Machine-learning estimates for real and hypothetical materials (not calculations):

ML-r²SCAN predicts that the RhAs/GaN(0001̄) interface has an interface energy of 1.5 J/m². ML-r²SCAN predicts that Al₃Ba on an amorphous SiO₂ substrate (remark: a learned potential made the glass) has a unrelaxed work of separation of 1.5 J/m². ML-r²SCAN+rVV10 gives cubic ScAs(100)/orthorhombic LaYO₃(100) (remark: this method failed a lab check) a work of separation of 1.3 J/m². ML-r²SCAN with hybrid band edges gives amorphous Mg₀.₆Sc₀.₄S₁.₂ on a GaN substrate (remark: a learned potential made the glass; this method failed a lab check) an electron barrier of 1.1 eV. ML-HSE gives CuAu₆O (copper gold oxide) (#69) a predicted band gap of 0.0 eV. ML-HSE predicts that SnCF₈ (#8) has an electronic permittivity of 1.9. ML-r²SCAN+D3 gives amorphous Sb33S67 (remark: a learned potential made the glass) a formation energy of -0.2 eV/atom. ML-r²SCAN, quasi-harmonic to first order gives SrY₈Pt₁₀ intermetallic (#1) a mean linear thermal expansion at 300 K by r2SCAN of 11 10⁻⁶/K.